Estimated by a model fitted to DFT

Pnma TiSi(001) on top of P-62m CaAgAs(10-10) | estimated r2SCAN+rVV10 (remark: this method failed a lab check: work of separation) | work of separation: 1.85 J/m²
P6_3/mmc Tm(10-11) on top of Fm-3m ZrO2(111) | estimated r2SCAN+rVV10 (remark: this method failed a lab check: work of separation) | work of separation: 2.34 J/m²